Estimates from a network trained on simulations (not simulated directly).

an ML model of a dielectric-dependent hybrid+SOC gives a β-AlGaO3/β-AlxIn1−xGaO3 (x = 0.75) heterostructure, coherently strained to (010)-oriented β-AlIn0.25Ga0.75O3 (remark: this method failed a lab check) a valence band step from β-Al0.75In0.25GaO3 to β-AlGaO3 of -0.03 eV. an ML model of a dielectric-dependent hybrid+SOC predicts that a β-(AlxGa1−x)2O3 (x = 0.125)/β-AlInO3 heterostructure, coherently strained to (001)-oriented β-Al0.75In0.25GaO3 (remark: this method failed a lab check) has a valence band step from β-AlInO3 to β-Al0.25Ga1.75O3 of -0.15 eV. an ML model of a dielectric-dependent hybrid+SOC predicts that Sr0.5Pb0.5SnO3/NaTaO3 on SrTiO3(001) (remark: this method failed a lab check) has a valence band step from NaTaO3 to Sr0.5Pb0.5SnO3 of 0.99 eV. an ML model of a dielectric-dependent hybrid+SOC predicts that NaTa0.25Sb0.75O3/La0.5Bi0.5Al0.25Sc0.75O3 on KNbO3(001) (remark: this method failed a lab check) has a valence band step from La0.5Bi0.5Al0.25Sc0.75O3 to NaTa0.25Sb0.75O3 of -1.30 eV.